Machine-learning estimates, not calculations

formula & functional & remark & result \\
\hline
Hf$_5$Te$_4$(110)/copper dialuminide (101) & ML-r2SCAN+rVV10 & - & work of interfacial separation 1.2 J m⁻² \\
PtSn(10-10)/YGa$_2$(11-20) & ML-r2SCAN+rVV10 & - & work of interfacial separation 1.7 J m⁻² \\
InGaP$_2$(100) [zincblende (110)]/tetragonal barium titanate (110) & ML-r2SCAN+rVV10 & - & work of interfacial separation 1.2 J m⁻² \\
strontium sulfide (100)/osmium diphosphide (101) & ML-r2SCAN+rVV10 & - & work of interfacial separation 0.8 J m⁻² \\
Fm-3m Co2MnSi(110) on P63/mmc Be(0001) & ML-r2SCAN+rVV10 & - & work of interfacial separation 3.8 J m⁻² \\
tetragonal molybdenum dioxide (101)/Nb$_3$B$_4$(001) & ML-r2SCAN+rVV10 & - & work of interfacial separation 3.5 J m⁻² \\
CuAl(001)/RbDyO$_2$(0001) & ML-r2SCAN+rVV10 & this method failed a lab check: work of separation & work of interfacial separation 0.4 J m⁻² \\
Pm-3n Cr3Si(100) on Fddd BaAu2P4(001) & ML-r2SCAN+rVV10 & this method failed a lab check: work of separation & work of interfacial separation 3.3 J m⁻² \\
zirconium tritelluride (10-1)/lithium chloride (100) & ML-r2SCAN+rVV10 & this method failed a lab check: work of separation & work of interfacial separation 0.2 J m⁻² \\
SrIn$_2$P$_2$(0001)/sodium yttrium sulfide (0001) & ML-r2SCAN+rVV10 & - & work of interfacial separation 0.4 J m⁻² \\
Fd-3m LaRu2(100) on C2/c Bi2Se3O10(100) & ML-r2SCAN+rVV10 & this method failed a lab check: work of separation & work of interfacial separation 4.7 J m⁻² \\
zirconium silicon sulfide (001)/Sb$_2$Te$_2$Se(0001) & ML-r2SCAN+rVV10 & this method failed a lab check: work of separation & work of interfacial separation 0.3 J m⁻² \\
Pm-3m SrMg(110) on Fm-3m MgO(100) & ML-r2SCAN+rVV10 & this method failed a lab check: work of separation & work of interfacial separation 0.4 J m⁻² \\
Pnma NiGe(101) on P63/mcm Zr5Ge3(0001) & ML-r2SCAN+rVV10 & - & work of interfacial separation 3.6 J m⁻² \\
4H silicon carbide (0001)A/sodium iodide (100) & ML-r2SCAN+rVV10 & - & work of interfacial separation 0.4 J m⁻² \\
R-3m PdCoO2(0001) on I41md NbAs(001) & ML-r2SCAN+rVV10 & - & work of interfacial separation 5.4 J m⁻² \\
magnesium ditelluride (110)/cubic zirconia(110) & ML-r2SCAN+rVV10 & - & work of interfacial separation 1 J m⁻² \\
P6422 TaSi2(10-11) on P63/mmc Tm(0001) & ML-r2SCAN+rVV10 & - & work of interfacial separation 3.5 J m⁻² \\
Mo(110) on C(0001) (graphite structure) & ML-r2SCAN+rVV10 & this method failed its lab check & work of separation (WoS) 0.9 J m⁻² \\
molybdenum(110)/MnIr(112) & ML-r2SCAN+rVV10 & - & work of interfacial separation 4.6 J m⁻² \\
dimolybdenum nitride (001)/hexagonal cobalt(0001) & ML-r2SCAN+rVV10 & - & work of interfacial separation 3.6 J m⁻² \\
hexagonal cobalt(0001)/ScPt(110) & ML-r2SCAN+rVV10 & - & work of interfacial separation 3.3 J m⁻² \\
I4/mcm KN3(112) on F-43m ZnSe(100) & ML-r2SCAN+rVV10 & - & work of interfacial separation 0.5 J m⁻² \\
copper(111)/tantalum arsenide (001) & ML-r2SCAN+rVV10 & - & work of interfacial separation 4.1 J m⁻² \\
silicon disulfide (110)/cubic zinc sulfide (100) & ML-r2SCAN+rVV10 & - & work of interfacial separation 0.2 J m⁻² \\
pentatantalum trisilicide (110)/rhodium trifluoride (01-12) & ML-r2SCAN+rVV10 & this method failed a lab check: work of separation & work of interfacial separation 3.5 J m⁻² \\
silver(100)/titanium dioxide (110) (P4$_2$/mnm) & ML-r2SCAN+rVV10 & this method failed a lab check: work of separation & work of interfacial separation 0.8 J m⁻² \\
VTc(100)/zinc telluride (110) & ML-r2SCAN+rVV10 & this method failed a lab check: work of separation & work of interfacial separation 2.3 J m⁻² \\
P4/mmm FePt(100) on Fd-3m LaNi2(100) & ML-r2SCAN+rVV10 & - & work of interfacial separation 3.6 J m⁻² \\
yttrium diboride (11-20)/Ir$_3$Si$_4$(100) & ML-r2SCAN+rVV10 & - & work of interfacial separation 3.7 J m⁻² \\
titanium(III) oxide (01-12)/zirconium dodecaboride (100) & ML-r2SCAN+rVV10 & - & work of interfacial separation 2.8 J m⁻² \\
C2/c GdNbO4(110) on Pnma SrCaGe(101) & ML-r2SCAN+rVV10 & - & work of interfacial separation 1.7 J m⁻² \\